# Surrogate-model predictions for known or invented materials (not calculations)

formula	symmetry	functional	highest phonon frequency [cm-1]
C12H8Br2MnN4	No. 58	ML-r²SCAN+rVV10	3255